Machine-learning estimates, not calculations

formula	functional	remark	work of separation [J/m²]
Cr(110) on a C40-type TaSi₂(0001) substrate	estimated r2SCAN+rVV10	this method has passed no lab check, and failed one on pairs that react	4.59
CaP(10-10) with a Ba₂Bi₂O₅(10-1) overlayer	estimated r2SCAN+rVV10	-	1.2
In(101) on a berlinite-type GaPO₄(01−12) substrate	estimated r2SCAN+rVV10	this method failed a lab check: a work of adhesion's change between two substrates	0.31
Sr₃As₄(110) with a ThCl₄(001) overlayer	estimated r2SCAN+rVV10	-	0.67
Cmcm NbB(010) on P42/mnm GeO2(100)	estimated r2SCAN+rVV10	this method failed a lab check: work of separation	3.55
PbTe(110) with a Ti₅Si₄(001) overlayer	estimated r2SCAN+rVV10	this method failed a lab check: work of separation	1.61
Cs(110) with a Ti(10-11) overlayer	estimated r2SCAN+rVV10	-	0.78
I4/mmm CsAuCl3(001) on I41/amd In2S3(001)	estimated r2SCAN+rVV10	-	0.21
Tl₂PtCl₆(111) with a SrIn₂P₂(0001) overlayer	estimated r2SCAN+rVV10	-	1.06
Y₂MoO₆(010) with a Rh(100) overlayer	estimated r2SCAN+rVV10	this method failed a lab check: work of separation	1.73
SrHCl(001) with a Ti₅Si₄(001) overlayer	estimated r2SCAN+rVV10	this method failed a lab check: work of separation	0.52
IrO₂(100) with a ScGe(111) overlayer	estimated r2SCAN+rVV10	-	4.57
P6322 BaAl2O4(0001) on Fm-3m SrSe(100)	estimated r2SCAN+rVV10	-	1.26
Au(110) with an AcH₂(110) overlayer	estimated r2SCAN+rVV10	-	2.24
P4/mbm Nb3Si2(100) on Pm-3m HoRh(110)	estimated r2SCAN+rVV10	-	3.3
I4/m CsAgO(110) on P-3m1 SnS2(0001)	estimated r2SCAN+rVV10	-	0.37
Nb₃Au(111) with a Ti₅Si₃(0001) overlayer	estimated r2SCAN+rVV10	-	4.55
P63/mmc Co(10-11) on I-42d CdSnAs2(110)	estimated r2SCAN+rVV10	this method failed a lab check: work of separation	2.13
Gd₃Ga₅O₁₂(110) with a Cu₂SnTe₃(010) overlayer	estimated r2SCAN+rVV10	this method failed a lab check: work of separation	0.66
Ga(001) with a Nb₂B₃(010) overlayer	estimated r2SCAN+rVV10	-	3.43
Pd(001) on a MnP-type NiSi(011) substrate	estimated r2SCAN+rVV10	this method has passed no lab check, and failed one on pairs that react	4.28
P63/mmc Hf(10-11) on P213 RhSi(111)	estimated r2SCAN+rVV10	-	4.9
Sn(110) with a TaAs(101) overlayer	estimated r2SCAN+rVV10	-	1.89
Ta₄N₅(001) with a RhSi(100) overlayer	estimated r2SCAN+rVV10	-	2.15
SnO₂(100) with a ScRh₃(100) overlayer	estimated r2SCAN+rVV10	this method failed a lab check: work of separation	2.95
Pr(0001) with a FePt(001) overlayer	estimated r2SCAN+rVV10	-	3.96
R-3m Y2C(0001) on Imma MgB7(001)	estimated r2SCAN+rVV10	this method failed a lab check: work of separation	2.79
AlTi₄N₃(0001) with a TiB(101) overlayer	estimated r2SCAN+rVV10	-	4.66
BaO(100) with a TiIr₃(110) overlayer	estimated r2SCAN+rVV10	this method failed a lab check: work of separation	1.35
V₃Ge(110) with a Ti₅Si₄(101) overlayer	estimated r2SCAN+rVV10	-	4.77
F-43m ZnSe(110) on P-3m1 CaI2(0001)	estimated r2SCAN+rVV10	-	0.17
HgF₂(110) with a BaSiN₂(010) overlayer	estimated r2SCAN+rVV10	-	1.31